These calculated values have been blurred a little, so none is exact

[approximate HSE06] hexagonal lanthanum oxide (space group P3̄m1), Hf-H pair (Hf_La–Hᵢ) (remark: a level of Hf_La–H_i(-2) may be missing): binding energy (positive if they attract) (Hf_La(-1) + H_i(-1) → Hf_La–H_i(-2)) = -0.27 eV
[approximate HSE06] zinc-blende GaAs (space group F-43m), O on As's site next to Zn on Ga's site: binding energy (positive if they attract) (between neutral defects) = 2.3 eV
[approximate HSE06] wurtzite ZnO (space group P63mc), Ga on Zn's site next to a vacancy of Zn: binding energy (positive if they attract) (Ga_Zn(+1) + v_Zn(-2) → Ga_Zn–v_Zn(-1)) = 1.44 eV
[approximate HSE06] wurtzite gallium nitride (space group P6₃mc), F-Sc pair (F_N–Sc_Ga): binding energy (positive if they attract) (between neutral defects) = 0.51 eV
[approximate HSE06] HfZrO4 (space group Pc), Si on Hf's site next to interstitial O, an ordered alloy: binding energy (positive if they attract) (between neutral defects) = 1.17 eV
[approximate HSE06] 4H-silicon carbide (space group P6₃mc), N-vacancy pair (N_C–Va_Si) (remark: N_C–v_Si can rearrange into a lower defect; v_Si can rearrange into a lower defect): binding energy (positive if they attract) (N_C(+1) + v_Si(-2) → N_C–v_Si(-1)) = 2.87 eV
[approximate HSE06] zinc-blende aluminum arsenide, Be-vacancy pair (Be_Al–Va_As) (remark: the host may rearrange around Be_Al–v_As(-2)): binding energy (positive if they attract) (Fermi level at the conduction band's bottom) = 0.04 eV
[approximate HSE06] 2H-MoS2 (space group P63/mmc), Cl on S's site next to Ti on Mo's site: binding energy (positive if they attract) (Fermi level at the conduction band's bottom) = 1 eV
[approximate HSE06] CuAu-I ordered InGaAs2 (space group P-4m2), Be on Ga's site next to C on As's site, an ordered alloy: binding energy (positive if they attract) (Be_Ga(-1) + C_As(-1) → Be_Ga–C_As(-2)) = -0.51 eV
[approximate HSE06] θ-alumina, Ga-Hf pair (Ga_Al–Hf_Al): binding energy (positive if they attract) (Fermi level at mid-gap) = -0.09 eV
[approximate HSE06] 2H-aluminum nitride, Y-N pair (Y_Al–Nᵢ): binding energy (positive if they attract) (Y_Al(0) + N_i(-3) → Y_Al–N_i(-3)) = 1.24 eV
[approximate HSE06] baddeleyite (zirconia), Al-Ge pair (Al_Zr–Ge_Zr): binding energy (positive if they attract) (Al_Zr(0) + Ge_Zr(0) → Al_Zr–Ge_Zr(0)) = 0.55 eV
[approximate HSE06] h-BN (space group P63/mmc), Mg on B's site next to a vacancy of B (remark: Mg_B–v_B(0) can rearrange into a lower defect; Mg_B–v_B(0) has rearranged away from the named sites; Mg_B–v_B can rearrange into a lower defect; v_B can rearrange into a lower defect): binding energy (positive if they attract) (Mg_B(0) + v_B(0) → Mg_B–v_B(0)) = 3.09 eV
[approximate HSE06] zinc telluride (ZnTe) (space group F4̄3m), N-N pair (N_Te–N_Te) (remark: the host may rearrange around N_Te–N_Te(+2)): binding energy (positive if they attract) (Fermi level at the valence band's top) = 2.17 eV
[approximate HSE06] IGZO (InGaZnO₄) (space group P2/m), Sn-O pair (Sn_Ga–Oᵢ), an ordered alloy (remark: Sn_Ga–O_i(+1) is lower with its parts further apart): binding energy (positive if they attract) (Sn_Ga(+1) + O_i(0) → Sn_Ga–O_i(+1)) = -0.05 eV
[approximate HSE06] zinc-blende SiGe (space group F-43m), interstitial F next to interstitial O, an ordered alloy (remark: F_i(+1) can rearrange into a lower defect; F_i can rearrange into a lower defect): binding energy (positive if they attract) (Fermi level at the valence band's top) = 0.77 eV